Compound	Space group	Functional	Remark	Result
amorphous Si46Al46Cu8 oxide	-	ML-r²SCAN+rVV10	a learned potential made the glass	formation energy -2.96 eV per atom
tantalum niobium sulfide Ta3NbS6	P6_322	ML-r²SCAN+rVV10	-	hole effective mass mp* 0.43 m₀